| Crystal | Symmetry | System | Functional | Remark | Result |
|---|---|---|---|---|---|
| niahite (NH₄MnPO₄·H₂O) | - | - | ML-r²SCAN+U | - | CBM effective mass 0.5 m0 |
| SbSi gate on amorphous ZrO₂ | - | - | ML-r2SCAN | a learned potential made the glass; this method failed a lab check | metal gate effective work function 4.1 eV |
| Ba₂Zn₃CdSe₆ | Pc, monoclinic | - | ML-r2SCAN | without LO-TO splitting | top zone-centre optical mode 244 cm⁻¹ |
| BaTe | P6₃mc, hexagonal | Te self-interstitial (Teᵢ), in the growth that favours it most | ML-r²SCAN+rVV10 with HSE06 band edges | further charges may be stable | midgap formation energy 1.1 eV |
| CaTaO₃ | P-1, triclinic | (011) surface plane | ML-r2SCAN | - | IP 3.0 eV |
| PdCuAuZn | C2/m | - | ML-r2SCAN | - | Drude plasma frequency 7.1 eV |
| Cu₄Ni₁₅Pd₂Pt₂ | I4/mmm, tetragonal | - | ML-r2SCAN | - | shear modulus 84 GPa |
| Sr2Ge2Se5 | P21/c | I on Se's site | ML-r²SCAN+rVV10 with HSE06 band edges | further charges may be stable | donor level (+1/0) above Ev 1.7 eV |
| Ca₄SbPO | C2, monoclinic | - | ML-HSE06 | - | clamped-ion dielectric permittivity ε(∞) 6.8 |
| SrTi₅O₁₁ | P2₁/c, monoclinic | - | ML-r2SCAN | - | clamped-ion dielectric permittivity ε(∞) 5.4 |
| Al₀.₀₆₂₅In₀.₉₃₇₅As/Al₀.₀₆₂₅Ga₀.₉₃₇₅As₀.₄₃₇₅Sb₀.₅₆₂₅ heterojunction, pseudomorphic on GaSb(001) | - | - | ML-HSE06 + SOC | this method failed a lab check | Ev(first layer) - Ev(second layer) -0.5 eV |
| MgAl₃Ga₅Rh₃ | F-43m, cubic | (100) surface plane | ML-r2SCAN | - | surface energy γ 1.2 J/m² |
| AlN/Ga₀.₈₇₅In₀.₁₂₅N heterojunction, pseudomorphic on Al₀.₁₈₇₅Ga₀.₈₁₂₅N(0001) | - | - | ML-HSE06 + SOC | this method failed a lab check | Ec(second layer) - Ec(first layer) -1.6 eV |
| Al₆In₆FeBi₄Ru | Cmcm, orthorhombic | (130) surface plane | ML-RPBE | - | RPBE adsorption energy of H -0.1 eV |
| Ca₈Ag₂In | Cm, monoclinic | - | ML-r2SCAN | - | Drude plasma frequency 2.2 eV |
| CsLiGa4Sb2S4 | P-1 | - | ML-r²SCAN+rVV10 | - | mh 0.7 m0 |
| CdZn₄Se₅ | I-4m2, tetragonal | (101) surface plane | ML-r2SCAN | - | surface energy γ 0.5 J/m² |
| Co3InSn5 | P6/mmm | - | ML-r2SCAN | - | Drude plasma frequency 3.7 eV |
| amorphous Ag₂₁Ge₂₉Te₅₀ | - | - | ML-r2SCAN | a learned potential made the glass | zero-frequency dielectric constant 29 |
| C₄H₄IN₃ | Cmce, orthorhombic | - | ML-r²SCAN+rVV10 | - | mh 4 m0 |
| CoSnSb | F-43m, cubic | - | ML-r²SCAN+rVV10 | - | mean linear CTE at 300 K 12 ppm/°C |
| Sc₂Ti₃Co₂ | C2/m, monoclinic | - | ML-r2SCAN | - | Drude plasma frequency 2.1 eV |
| NaInO₂ | I4₁/amd, tetragonal | - | ML-r2SCAN | without LO-TO splitting | top zone-centre optical mode 500 cm⁻¹ |
| C₁₆H₁₅ClN₄O₂ | P-1, triclinic | - | ML-r²SCAN+rVV10 | - | predicted band gap 2.7 eV |